ML-r2SCAN meta-GGA gives SrMg2FeH8 (P-3m1, no. 164) an α_h of 6.5.
ML-r2SCAN+rVV10 and r2SCAN gives CdSbF7 (P-1, no. 2) an α_h of 14.8.
ML-r2SCAN meta-GGA predicts that Ti7TcO16 (P2_1/m, no. 11) has an α_h of 3.8.
ML-r2SCAN+rVV10 and r2SCAN gives ordered ReSe1.5S0.5 (P-1, no. 2) an α_h of 0.071.
ML-r2SCAN+rVV10 and r2SCAN predicts that Y3NTe3 (C2/m, no. 12) has an α_h of 1.06.
ML-r2SCAN meta-GGA predicts that B12Sb6As3PN2 (Imm2) has an α_h of 0.0280.
ML-r2SCAN meta-GGA predicts that ordered Cs0.75Rb0.25H (I4/mmm, no. 139) has an α_h of 3.11.
ML-r2SCAN meta-GGA gives C8H11N9O5 (P21/m) an α_h of 4.9.
ML-r2SCAN+rVV10 and r2SCAN predicts that K8MgBe3Ge4Se16 (I-42m, no. 121) has an α_h of 2.96.
ML-r2SCAN meta-GGA gives Cs2NaRhF6 (Fm-3m, no. 225) an α_h of 18.4.
ML-r2SCAN meta-GGA gives BaCaZnN2 (I4mm, no. 107) an α_h of 2.29.
ML-r2SCAN meta-GGA predicts that BaSrSiO4 (P2_12_12_1, no. 19) has an α_h of 8.9.